Estimates, from a fitted model

For each compound: ML-estimated band-gap energy [electron volts]; ML-estimated enthalpy of formation ΔH_f [eV per atom]; ML-estimated highest phonon frequency [cm⁻¹]; ML-estimated mean atomic volume [Å³]; ML-estimated Debye temperature θ_D [kelvin]
K₄Ag₃Sn₂Cl₁₅ 3.19, -1.44, 314, 27.6, 160
Ba₄HfZr₃O₁₂ 4.71, -3.70, 715, 14.71, 520
CoSiSe₃ 1.31, -0.50, 527, 21.4, 230
Ge₀.₉Si₀.₁Se₂ 2.25, -0.36, 414, 27.5, 190
Y2Al2SiAg2Se9 2.24, -1.15, 450, 23.7, 230
Ni₁.₂₆Mg₀.₇₄GeO₄ 4.00, -2.03, 795, 10.12, 610
Ga₀.₉₆Sb₁.₀₄Te₀.₀₀₃ 0.69, -0.21, 227, 28.6, 270
Al₀.₄₅Cd₀.₅₅Sb₀.₁₆Te₀.₈₄ 1.80, -0.48, 349, 30.9, 180
Hg₀.₉₈Zn₀.₀₂O (P6₃mc, #186) 2.13, -0.47, 610, 16.05, 140
KCa0.3Sr0.7P3O9 7.46, -2.73, 1223, 14.43, 400
K₃NaSn₃S₈ 2.70, -0.96, 385, 27.3, 200
(PH₄)₂SnCl₆ 4.31, -0.56, 2208, 17.54, 180
Cs₂Cu₀.₁₅Hg₂.₈₅I₈ 2.24, -0.79, 192, 45.0, 88
BaCu₀.₈₅Pd₀.₁₅SF 2.66, -2.28, 335, 19.33, 280
AlBiSBr₄ 2.28, -1.01, 446, 31.2, 140
GaSb₀.₅₆As₀.₄₄ 0.76, -0.29, 258, 25.6, 300